Estimates, from a fitted model

For each compound: ML-estimated band gap [electronvolts]; ML-estimated thermal conductivity [W m⁻¹ K⁻¹]; ML-estimated bulk modulus K [GPa]; ML-estimated electronic permittivity; ML-estimated thermal expansion coefficient α [10⁻⁶/K]
CoErLa2Se6 | 0.63 0.83 70 9.5 13.3
CoAg2S2 | 0.77 1.57 74 9.5 15.0
EuCo2RbCl2O3 | 2.48 2.93 34.8 3.39 16.2
CrZnTl6Sr5O18 | 2.37 1.33 105 4.66 11.8
Mo4GaO8 | 1.14 5.9 196 5.7 6.8
Hg0.75H0.25Cl | 3.63 0.485 16.2 3.96 51.0
Cd0.9Hg0.1Te | 1.11 1.60 40.6 7.6 4.9
Bi1.7Sb0.3Te2Se | 0.24 0.82 41.4 28.3 15.7